At the ML-r2SCAN level, Ta$_2$FePt in Amm2, orthorhombic shows a ρ$_{0λ}$ product of 23.3 ×10⁻¹⁶ Ω m².
At the ML-HSE06 + SOC level, the Al$_{0.1875}$Ga$_{0.8125}$As$_{0.25}$P$_{0.75}$/GaAsP (68.75% P) interface, coherently strained to (001)-oriented GaP$_{0.6875}$Sb$_{0.3125}$ shows an estimated energy gap of Al$_{0.1875}$Ga$_{0.8125}$As$_{0.25}$P$_{0.75}$ of 1.72 eV.
According to ML-r2SCAN, CrBe$_{15}$Os$_{16}$P$_{32}$ in I-4, tetragonal has a net spin moment of 0.002 Bohr magnetons per atom.
According to ML-r2SCAN, Sr$_3$CuMg$_2$ in Cmmm, orthorhombic has a position of the reflectivity dip of 624 nm.
According to ML-PBEsol, MgCu$_3$ in I4/mmm, tetragonal has a cell volume per atom of 12.7 Å3/atom.
According to ML-r2SCAN+rVV10, Ba2MnAlS5 in Cmc21 has a linear pressure coefficient of E$_g$ of -17 meV/GPa.
According to ML-r2SCAN, NiPd$_2$Zn in Fm-3m, cubic has an energetic preference for ferromagnetism over the lowest-lying alternative ordering of 3 meV per magnetic atom.
According to ML-r2SCAN, CaAg$_6$Ga in R-3m, rhombohedral has a reflectance at 650 nm of 77.5 %.